These calculated values have been blurred a little, so none is exact.

The predicted transition level below conduction band (+3/0) for a nitrogen–sodium defect pair (NO–NaMg) in MgO, using approximate HSE, is about 5.75 eV.
For a fluorine–vacancy defect pair (FS–VS) in molybdenite (MoS2) (P6_3/mmc, #194), the binding energy (positive if they attract) (Fermi level at mid-gap) expected from approximate HSE is 0.18 eV.
Here the segregation energy (from the interior of Si) for an interstitial hydrogen impurity at the film-substrate interface of Si0.75Ge0.25 on Si(001) (1.69×10¹⁴ cm⁻²) (remark: the alloy is an ordered stand-in) is given by approximate r²SCAN as about 0.02 eV.
For the binding energy (positive if they attract) (between neutral defects) for C on Si's site next to interstitial O in diamond cubic Si (Fd-3m), the approximate HSE value is about 0.92 eV.
Using approximate HSE, we find that the transition level below conduction band (-1/-2) for a fluorine–hydrogen defect pair (F(O)–H(i)) in C-type Y2O3 is 0.19 eV.
We report the approximate HSE metastable transition level below conduction band (-1/-2) for a tungsten–vacancy defect pair (WHf–VZr) in monoclinic ordered Hf0.5Zr0.5O2 (Pc, #7, alloy with ordered site occupancy) (remark: a level of W_Hf–v_Zr may be missing) as about 4.7 eV.
Estimated binding energy (positive if they attract) (v_O(+2) + H_i(-1) → v_O–H_i(+1)) for a vacancy–hydrogen defect pair (V(O)–H(i)) in bixbyite Sc2O3 (remark: the atom fills the vacancy) (approximate r²SCAN): 3.1 eV.
Density functional theory with approximate HSE puts the binding energy (positive if they attract) (Zr_Hf(0) + v_O(+2) → Zr_Hf–v_O(+2)) for a zirconium–vacancy defect pair (ZrHf–VO) in baddeleyite-type HfO2 at about 0.43 eV.
Density functional theory with approximate HSE puts the binding energy (positive if they attract) (between neutral defects) for Y on Al's site next to interstitial O in alpha-Al2O3 (R-3c) at about 0.19 eV.
Density functional theory with approximate r²SCAN puts the shift of the band offsets (Si0.5Ge0.5 less Ge) for an interstitial oxygen impurity at the film-substrate interface of Si0.5Ge0.5 on Ge(001) (0.78×10¹⁴ cm⁻²) (remark: the alloy is an ordered stand-in) at about 0.00 eV.
Entry for CoSi2 on Si(110), with segregated C (remark: this method failed its lab check): approximate r²SCAN with HSE06 band edges hole barrier = 0.65 eV.
[approximate r²SCAN+rVV10 with HSE06 band edges] The valence offset (film less substrate) for cubic Rb2Te(111) with a rhombohedral MnTiO3(0001) overlayer is about -0.92 eV.
The approximate r²SCAN number for the segregation energy (from the interior of Si) of Mg in place of Ge or Si at the interface of Si0.5Ge0.5 on Si(111) (1.95×10¹⁴ per cm²) (remark: the alloy is an ordered stand-in) is about -0.52 eV.
In this work, the shift of the electron barrier for a-Ti0.33(Si,Ge)0.67/Si0.5Ge0.5 contact sample 2 with B incorporated on Ge site 3 (layer 1, neighbouring atoms: 1 Ti, 2 Ge, 1 Si) at the approximate r²SCAN (Ansatz, unrelaxed) level is 0.1 eV.
In the case of a gallium–zinc defect pair (GaSi–ZnSi) in Si, the binding energy (positive if they attract) (Ga_Si(-1) + Zn_Si(+1) → Ga_Si–Zn_Si(0)) from approximate r²SCAN is about 1.02 eV.
Entry for an aluminum–vacancy defect pair (AlGa–VO) in monoclinic Ga2O3: approximate HSE metastable transition level below conduction band (+1/0) = about 1.61 eV.
We consider sodium interstitial migration in wurtzite BeO (charge state +1), for which the approximate r²SCAN migration barrier (within the (0 0 1) plane) is about 0.3 eV.
